Estimated by a model fitted to DFT

## I4/m Hf5Te4(100) on R-3m Y2C(10-14)
ML-estimated r²SCAN+rVV10 results
ideal work of separation: 1 J m⁻²

## P63/mmc V2AlC(0001) on Pm-3m YbPd(110)
ML-estimated r²SCAN+rVV10 results
ideal work of separation: 3 J m⁻²

## trigonal CaZn2P2(0001)/trigonal Pr2O2S(0001)
ML-estimated r²SCAN+rVV10 results
ideal work of separation: 1.5 J m⁻²

## hexagonal AlN(0001)A/tetragonal MgSiAs2(100)
ML-estimated r²SCAN+rVV10 results
ideal work of separation: 3.6 J m⁻²

## cubic KCl(100)/trigonal CuScS2(11-20)
ML-estimated r²SCAN+rVV10 results
ideal work of separation: 0.6 J m⁻²

## tetragonal MoSi2(001)/rhombohedral Ba2PCl(10-14)
ML-estimated r²SCAN+rVV10 results
remark: this method failed a lab check: work of separation
ideal work of separation: 1.2 J m⁻²

## orthorhombic CuTe(001)/hexagonal Ti(10-10)
ML-estimated r²SCAN+rVV10 results
ideal work of separation: 2.3 J m⁻²

## Pm-3m PrB6(111) on Pm-3m Ti3AlN(100)
ML-estimated r²SCAN+rVV10 results
ideal work of separation: 2.6 J m⁻²

## Fm-3m TbN(100) on R-3m BaGeF6(01-12)
ML-estimated r²SCAN+rVV10 results
ideal work of separation: 0.9 J m⁻²

## C2/c Cu6Sn5(100) on R-3m BaTiF6(01-12)
ML-estimated r²SCAN+rVV10 results
remark: this method failed a lab check: work of separation
ideal work of separation: 0.4 J m⁻²

## face-centered cubic Au(110)/monoclinic Bi2In4S9(001)
ML-estimated r²SCAN+rVV10 results
remark: this method failed a lab check: work of separation
ideal work of separation: 1.1 J m⁻²

## Cd(0001)/CoSi(001) interface
ML-estimated r²SCAN+rVV10 results
remark: this method has passed no lab check, and failed one on pairs that react
ideal work of separation: 1.7 J m⁻²

## rhombohedral CdCN2(01-12)/tetragonal BaO2(110)
ML-estimated r²SCAN+rVV10 results
ideal work of separation: 0.6 J m⁻²

## cubic HfRu(100)/cubic ZrRh3(100)
ML-estimated r²SCAN+rVV10 results
ideal work of separation: 5.7 J m⁻²

## orthorhombic AuSn4(010)/cubic LaSe(100)
ML-estimated r²SCAN+rVV10 results
ideal work of separation: 1.4 J m⁻²

## cubic SrMg(111)/cubic ErSb(100)
ML-estimated r²SCAN+rVV10 results
ideal work of separation: 1.2 J m⁻²